Estimated by a model fitted to DFT

Formula, Case, Functional, Energy released by the reaction W_Zr(-1) + Na_i(+1) → W_Zr–Na_i(0) [eV]
monoclinic ZrO2, "W at a Zr site paired with an extra, interstitial Na atom", surrogate HSE06, 0.47